# ML estimates for real and hypothetical materials (not simulated directly)

| Compound | Symmetry | Method | Result |
|---|---|---|---|
| CdDy$_2$Te$_4$ | #227 | ML-r2SCAN+rVV10 | average sound velocity 1.7 km/s |
| AsSnBi | #63 | ML-r2SCAN+rVV10 | plasmonic FOM (−Re ε/Im ε) at 633 nm 0.7 |
| Ti3Ga5 | Pbam | ML-r2SCAN | reflectance at a wavelength of 633 nm 53 % |
| Ti3Co3Si7 | Amm2 | ML-r2SCAN | imaginary dielectric function ε$_2$ (interband only) at 0.5 eV 49 |